Predictions of a model fitted to DFT for known or invented materials (not calculations)

ML-r2SCAN+rVV10 predicts that Ir(111) on AlPO4(10−12) (berlinite structure) (remark: this method failed a lab check) has a work of separation of 0.77 J/m².

ML-r2SCAN+rVV10 predicts that a Ni(111)/La2SiO5(100) stack (remark: this method failed a lab check) has a work of separation of 1.19 J/m².

ML-r2SCAN+rVV10 gives a La(111)/Mo2N(001) stack (remark: this method failed a lab check) a work of separation of 2.86 J/m².

ML-r2SCAN+rVV10 gives an Os(0001)/LiF(110) stack (remark: this method failed a lab check) a work of separation of 0.61 J/m².

ML-r2SCAN+rVV10 gives a TiAl(101)/RuB2(110) stack (remark: this method failed a lab check) a work of separation of 4.23 J/m².

ML-r2SCAN+rVV10 gives a Cr(110)/SrHfO3(001) stack (remark: this method failed a lab check) a work of separation of 2.05 J/m².

ML-r2SCAN+rVV10 gives Sn(100) on Sn-ended SrSnO3(010) (orthorhombic perovskite structure) (remark: this method failed a lab check) a work of separation of 1.05 J/m².

ML-r2SCAN+rVV10 predicts that a CuPd(110)/LaGaO3(010) stack (remark: this method failed a lab check) has a work of separation of 2.00 J/m².

ML-r2SCAN+rVV10 gives a Ce(111)/Ta-terminated Ta2N(0001) stack (remark: this method failed a lab check) a work of separation of 3.72 J/m².

ML-r2SCAN+rVV10 predicts that an Os(0001)/AlN(11−20) stack (remark: this method failed a lab check) has a work of separation of 2.43 J/m².

ML-r2SCAN+rVV10 gives a Cu3Au(111)/YSi(111) stack (remark: this method failed a lab check) a work of separation of 2.44 J/m².

ML-r2SCAN+rVV10 gives La(001) on B-ended MgB2(10−14) (aluminium diboride structure) (remark: this method failed a lab check) a work of separation of 2.46 J/m².

ML-r2SCAN+rVV10 gives a Hf(0001)/CaTiO3(100) stack (remark: this method failed a lab check) a work of separation of 2.46 J/m².

ML-r2SCAN+rVV10 gives a CuAu(101)/YOF(0001) stack (remark: this method failed a lab check) a work of separation of 0.46 J/m².

ML-r2SCAN+rVV10 predicts that a Cu3Au(111)/B-terminated NbB2(0001) stack (remark: this method failed a lab check) has a work of separation of 3.05 J/m².

ML-r2SCAN+rVV10 gives an Au(001)/Al-terminated Ta2AlC(0001) stack (remark: this method failed a lab check) a work of separation of 3.49 J/m².

ML-r2SCAN+rVV10 gives an In(101)/SnO(001) stack (remark: this method failed a lab check) a work of separation of 0.42 J/m².

ML-r2SCAN+rVV10 predicts that Cu(111) on KBr(110) (rock salt structure) (remark: this method failed a lab check) has a work of separation of 0.47 J/m².

ML-r2SCAN+rVV10 predicts that a Pt(001)/KCl(110) stack (remark: this method failed a lab check) has a work of separation of 0.64 J/m².

ML-r2SCAN+rVV10 gives an Al3Sc(111)/C-terminated W2C(110) stack (remark: this method failed a lab check) a work of separation of 2.84 J/m².

ML-r2SCAN+rVV10 predicts that an Al3Sc(111)/Sr-terminated SrHfO3(010) stack (remark: this method failed a lab check) has a work of separation of 1.03 J/m².

ML-r2SCAN+rVV10 gives an Ag(001)/layered boron nitride-type BN(0001) stack (remark: this method failed a lab check) a work of separation of 0.43 J/m².

ML-r2SCAN+rVV10 predicts that an Al(111)/NbC(001) stack (remark: this method failed a lab check) has a work of separation of 1.76 J/m².

ML-r2SCAN+rVV10 gives Ca(111) on NaTaO3(010) (orthorhombic perovskite structure) (remark: this method failed a lab check) a work of separation of 1.17 J/m².